Estimates for ideal, clean interfaces

compound & theory & remark & work of separation [J/m²] \\
\hline
MgBr2 (0001) on Cs2SnCl6 (111) & ML-predicted r2SCAN+rVV10 & - & 0.22 \\
P4/nmm TaMoN(001) on Fm-3m Al(110) & ML-predicted r2SCAN+rVV10 & - & 1.35 \\
HfW2 (111) on HfSe3 (001) & ML-predicted r2SCAN+rVV10 & this method failed a lab check: work of separation & 3.34 \\
OsSi (100) on SiC2N4 (100) & ML-predicted r2SCAN+rVV10 & - & 2.12 \\
Zr (10-10) on Cu2CdSiSe4 (110) & ML-predicted r2SCAN+rVV10 & this method failed a lab check: work of separation & 2.01 \\
TiW (100) [bcc (100)] on TmIn3 (110) & ML-predicted r2SCAN+rVV10 & - & 2.8 \\
P63/mmc CrSb(10-10) on I-4 Zr3Te(110) & ML-predicted r2SCAN+rVV10 & - & 3.01 \\
bcc W (100) on Nb2B3 (010) & ML-predicted r2SCAN+rVV10 & - & 7.64 \\
Pmmn Cu3Al(100) on Im-3m V(110) & ML-predicted r2SCAN+rVV10 & - & 4.01 \\
Ba (110)/Sr-terminated SrSnO3 (010) (orthorhombic perovskite type) interface & ML-predicted r2SCAN+rVV10 & this method failed a lab check: a work of adhesion's change between two substrates & 1.07 \\
Pt (001)/La2SiO5 (−101) (X1 oxyorthosilicate type) interface & ML-predicted r2SCAN+rVV10 & this method failed a lab check: a work of adhesion's change between two substrates & 1.18 \\
CaCN2 (01-12) on TiO2 (112) [I4_1/amd] & ML-predicted r2SCAN+rVV10 & - & 0.61 \\